Predictions of a model fitted to DFT (not calculations).

| formula | symmetry | functional | highest infrared intensity among the vibrational modes [km/mol] |
|---|---|---|---|
| Ra3SrMg2Si4O14 | Cm | ML-DFT-r2SCAN | 1881 |